Estimates, from a fitted model

# ML-estimated shear modulus [GPa]; ML-estimated thermal conductivity [W/(m K)]; ML-estimated bulk modulus [GPa]; ML-estimated mean atomic volume [Å³]
Ge5SnB1.9O0.1: 48.3, 19.2, 90, 17.6
COs3: 191, 26.6, 400, 12.0
Sr8Si3Ge: 18.2, 0.78, 31, 34
Fe3Nb2: 87, 7.2, 220, 13.6
Ru2Y: 43.0, 13.8, 170, 17.7
Er2Nd2SrO7: 69, 1.57, 140, 14.8
GdCr4Al7.9Zn0.1: 75, 8.2, 110, 15.8
Co4AlEu: 50, 15.0, 120, 14.5
GaYbO3: 86, 6.0, 190, 11.2
Fe0.2Ir0.8Si2: 61, 19.8, 200, 14.5
Yb4C3: 36.4, 4.24, 80, 17.7
VTiPt: 75, 6.2, 200, 15.0
Fe17Mg2: 66, 26.7, 130, 12.6
Al2Mn: 72, 18.9, 100, 14.2
CoRbSi2: 22.5, 7.8, 39, 23
Cd2Ge: 25.9, 12.1, 59, 23